Within ML-r2SCAN+rVV10 with HSE06 band edges, niobium (110)/single-layer MoSSe (Se side down) (remark: this method failed a lab check) is found to have a φ_Bn of 0.88 eV.
Within ML-HSE06, the (20-1) surface plane of Ca2B4TeSe2O14 (P2_1/m) (from the bulk band edges) is found to have an ionization potential of 7.57 eV.
PdAuSn2 (P-3m1) was studied in ML-r2SCAN, where its modulus of elasticity in shear equals 28.4 GPa.
LaZn5 on BeTe(110) was studied in ML-r2SCAN, where its specific interfacial energy equals -0.10 J m⁻².
Within ML-r2SCAN, Ca2NbN3 (P2_1) is found to have an orientation-averaged linear expansion coefficient α(300 K) of 8.2 ppm/K.
The point defect N_{O} in calcium acid pyrophosphate (C2/c) (Δμ at the growth limit of lowest defect ΔH_f) was studied in ML-r2SCAN with HSE06 band edges (remark: further charges may be stable), where its formation energy with the Fermi level at midgap equals 2.36 eV.
Within ML-r2SCAN+rVV10 with HSE06 band edges, osmium (0001) bonded to Ca-ended calcium stannate (010) (orthorhombic perovskite structure) is found to have a φ_Bn of 0.65 eV.
Within ML-r2SCAN, Y2MgIn6 (P6/mmm) is found to have a plasma energy of 5.04 eV.
a gadolinium monosilicide/diamond (111) stack was studied in ML-r2SCAN with HSE06 band edges (remark: this method failed a lab check; 4f levels left out), where its φ_Bn equals 4.01 eV.
titanium diselenide/single-layer tin monoxide was studied in ML-r2SCAN+rVV10 with HSE06 band edges (remark: this method failed a lab check), where its φ_Bn equals 3.02 eV.
a ScNi2Ga/zinc oxide (10-10) stack was studied in ML-r2SCAN with HSE06 band edges (remark: this method failed a lab check), where its φ_Bn equals -0.35 eV.
Within ML-r2SCAN, amorphous Ni64Al36 (remark: a learned potential made the glass) is found to have a ρ of 6.75 g cm⁻³.
Within ML-r2SCAN with hybrid band edges, an yttrium oxide/Ge7Sn stack (remark: a learned potential made the glass; this method failed a lab check) is found to have a conduction band offset (Y2O3 minus Ge7Sn) of 2.83 eV.
EuIr2B2 (Fddd) was studied in ML-r2SCAN, where its plasma energy equals 2.58 eV.
Within ML-r2SCAN+rVV10, KNa2Np2In9Cl20 (I4/mmm) is found to have a formation energy from the elements of -1.59 eV per atom.
Within ML-r2SCAN, Y3CN (Imm2) is found to have a modulus of elasticity in shear of 61 GPa.
P and Sb on each other's sites in SbO(PO4) (P2_12_12_1) (charge: 0) was studied in ML-r2SCAN, where its E_f (close antisite pair) equals 3.42 eV.
NiPdS3 (P2_1/m) was studied in ML-r2SCAN, where its formation energy from the elements equals -0.34 eV per atom.
Within ML-r2SCAN+rVV10, silver (111)/single-layer zirconium nitride chloride is found to have a W_ad (unrelaxed) of 0.42 J m⁻².
Within ML-r2SCAN+rVV10, the (001) surface plane of AgCd2InSe4 (P2_1) is found to have an E_surf of 0.46 J m⁻².
Within an ML model of a dielectric-dependent hybrid + spin-orbit coupling, the β-AlInxGa1−xO3 (x = 0.25)/β-Al0.25In0.5Ga1.25O3 interface on β-Al0.25In0.25Ga1.5O3(001) (remark: this method failed a lab check) is found to have a conduction band offset (β-Al0.25In0.5Ga1.25O3 relative to β-AlIn0.25Ga0.75O3) of -0.67 eV.
Ta7W (Pm-3) was studied in ML-r2SCAN, where its estimated bandgap energy equals 0.00 eV.
Within ML-r2SCAN with HSE06 band edges, the point defect Sc_{Mg} in magnesium silicon phosphide (Pna2_1) (Δμ at the growth limit of lowest defect ΔH_f) (remark: further charges may be stable) is found to have a formation energy with the Fermi level at midgap of 1.14 eV.
Vacancy-mediated O self-diffusion in C16H23N3O5 (P1) (ion charge: -2, path: the easiest) was studied in ML-HSE06 on a learned potential's paths, where its migration barrier equals 1.12 eV.
Al(OH)Br2·5H2O (P-1) was studied in ML-HSE06, where its estimated bandgap energy equals 5.73 eV.
Within ML-r2SCAN with HSE06 band edges, the point defect Ba_{i} in Ba3NiO4 (Cmmm) (Δμ at the growth limit of lowest defect ΔH_f) (remark: further charges may be stable) is found to have a formation energy with the Fermi level at midgap of 3.80 eV.
Within ML-r2SCAN, ZrIr4Ag (F-43m) is found to have a plasma energy of 3.93 eV.
Within ML-r2SCAN, the (001) surface plane of K4ZnMo3O12 (P2_12_12_1) is found to have an ionization potential of 6.24 eV.
The (110) surface plane of Y2AlSi (Cmcm) was studied in ML-r2SCAN+rVV10, where its E_surf equals 1.41 J m⁻².
Within ML-r2SCAN, Rb2Sr(CO3)2 (R-3m) is found to have a formation energy from the elements of -2.15 eV per atom.
Within ML-r2SCAN+rVV10, bilayer YTe3 (remark: this method failed a lab check) is found to have an interlayer separation energy of 0.380 J m⁻².
Cd2SbAs (P2_12_12_1) was studied in ML-r2SCAN+rVV10, where its CBM effective mass equals 0.115 m_0.